| Crystal | Space group | Method | Static relative permittivity |
|---|---|---|---|
| Ca6MgMn2Cd3Se12 | P-1 | ML-HSEsol | 16.7 |
| GaSnSe2 | Pmn2_1, #31 | ML-HSEsol | 17.4 |
| Hf2TiPbO7 | Ima2 | ML-r²SCAN | 62.2 |
| Ru4TlY3O14 | R-3m, #166 | ML-PBEsol+U | 24.8 |
| Li2CaSiSe4 | I222, #23 | ML-r2SCANh | 14.2 |
| In2SiO5 | C2/c | ML-HSE | 10.5 |
| double perovskite RuErSr2O6 | - | ML-HSE06+D3 | 21.6 |
| SrLi2S2 | Pnma, #62 | ML-r2SCAN and r2SCAN+rVV10 | 10.4 |
| CaAl2O4 | P21/c | ML-r2SCANh | 9.3 |
| Au4ZnMnF16 | I422, #97 | ML-r²SCAN | 5.91 |
| Si3BAs5 | P-1 | ML-r2SCANh | 10.3 |
| breathing pyrochlore GaCr4CuS8 | - | ML-r²SCAN | 11.5 |
| Tb3ONTe2 | C2/m | ML-r²SCAN | 17.7 |
| TiSnSr2O6 | P4mm, #99 | ML-r²SCAN | 39.2 |
| CdZn3Mg2Ca3P6 | P-1, #2 | ML-r2SCAN and r2SCAN+rVV10 | 18.2 |
| RbYZnTe3 | Cmcm | ML-r2SCAN and r2SCAN+rVV10 | 11.6 |
| InAsSe3 | Fdd2 | ML-r2SCAN and r2SCAN+rVV10 | 16.7 |
| Be8TeSe7 | F-43m, #216 | ML-r²SCAN | 7.7 |
| boron subphosphide | Cmcm, #63 | ML-r²SCAN | 7.7 |
| Y2Si4CN6 | P21/c | ML-r²SCAN | 17.3 |
| C8N2F4 | P212121 | ML-r²SCAN | 3.70 |
| Y4HfNb2O12 | C2/m | ML-r²SCAN | 21.6 |
| CsTmS2 | P63/mmc | ML-r2SCAN and r2SCAN+rVV10 | 11.2 |
| antifluorite magnesium plumbide | - | ML-r²SCAN | 25.1 |
| iron(III) niobate | Pmmn, #59 | ML-r2SCAN+U, with HSE06's ε∞ | 43.1 |
| MnO2H2Cl | P2_1/m, #11 | ML-r2SCAN and r2SCAN+rVV10 | 7.8 |
| Nb2MgBaO7 | P-1, #2 | ML-r²SCAN | 21.1 |
| BiLaS3 | P2_1/m, #11 | ML-r2SCAN and r2SCAN+rVV10 | 37.7 |
| SbTeS2 | P1, #1 | ML-r2SCAN and r2SCAN+rVV10 | 19.3 |
| MoVGaO6 | P4_2nm, #102 | ML-HSE | 69 |
| HgCdMg2Ba4Se4S4 | P2/c, #13 | ML-r2SCANh | 16.3 |
| MnMgY2O6 | P2_1/c, #14 | ML-r2SCAN+U and HSE06 | 16.5 |